# Predictions of a model fitted to DFT for real and hypothetical materials (not calculations)

crystal; theory; remark; threshold voltage shift [V]
amorphous SiO2/HfO2 gate stack with 10.9×10¹⁴ cations/cm² in its TlO_x dipole layer; ML-r2SCAN; "a learned potential made the glass; this method failed a lab check; the HfO2 is largely crystalline"; -1.157
(V,Ge)Ox-inserted amorphous SiO2/HfO2 (inserted cations: 75% V, 25% Ge); ML-r2SCAN; "a learned potential made the glass; this method failed a lab check; the HfO2 is largely crystalline"; -0.189
(Pm,Sr)Ox-inserted amorphous SiO2/HfO2 (inserted cations: 75% Pm, 25% Sr); ML-r2SCAN; "a learned potential made the glass; this method failed a lab check; the HfO2 is largely crystalline"; -0.748
amorphous SiO2/HfO2 with an oxide layer of 75% Tb and 25% Pb; ML-r2SCAN; "a learned potential made the glass; this method failed a lab check; the HfO2 is largely crystalline"; -0.566
amorphous SiO2/HfO2 with an oxide layer of 75% Ho and 25% Al; ML-r2SCAN; "a learned potential made the glass; this method failed a lab check; the HfO2 is largely crystalline"; -0.263
(Dy,Lu)Ox-inserted amorphous SiO2/HfO2 (inserted cations: 75% Dy, 25% Lu); ML-r2SCAN; "a learned potential made the glass; this method failed a lab check; the HfO2 is largely crystalline"; -0.346
amorphous SiO2/HfO2 with an oxide layer of 75% Tb and 25% Ag; ML-r2SCAN; "a learned potential made the glass; this method failed a lab check; the HfO2 is largely crystalline"; -0.702
(V,Al)Ox-inserted amorphous SiO2/HfO2 (inserted cations: 75% V, 25% Al); ML-r2SCAN; "a learned potential made the glass; this method failed a lab check; the HfO2 is largely crystalline"; -0.069
(Na,Ti)Ox-inserted amorphous SiO2/HfO2 (inserted cations: 75% Na, 25% Ti); ML-r2SCAN; "a learned potential made the glass; this method failed a lab check; the HfO2 is largely crystalline"; -1.326
amorphous SiO2/HfO2 with an oxide layer of 75% Sr and 25% P; ML-r2SCAN; "a learned potential made the glass; this method failed a lab check; the HfO2 is largely crystalline"; -0.944
(Ag,Bi)Ox-inserted amorphous SiO2/HfO2 (inserted cations: 50% Ag, 50% Bi); ML-r2SCAN; "a learned potential made the glass; this method failed a lab check; the HfO2 is largely crystalline"; -0.879
amorphous SiO2/HfO2 with an oxide layer of 75% Dy and 25% Tm; ML-r2SCAN; "a learned potential made the glass; this method failed a lab check; the HfO2 is largely crystalline"; -0.350
amorphous SiO2/HfO2 with an oxide layer of 50% Al and 50% Ba; ML-r2SCAN; "a learned potential made the glass; this method failed a lab check; the HfO2 is largely crystalline"; -0.737
(Ge,Na)Ox-inserted amorphous SiO2/HfO2 at a cation dose of 10.9×10¹⁴ cm⁻² (50% Ge, 50% Na); ML-r2SCAN; "a learned potential made the glass; this method failed a lab check; the HfO2 is largely crystalline"; -0.867
amorphous SiO2/HfO2 with an oxide layer of 75% Li and 25% La; ML-r2SCAN; "a learned potential made the glass; this method failed a lab check; the HfO2 is largely crystalline"; -0.836
amorphous SiO2/HfO2 with an oxide layer of 75% La and 25% Th; ML-r2SCAN; "a learned potential made the glass; this method failed a lab check; the HfO2 is largely crystalline"; -0.577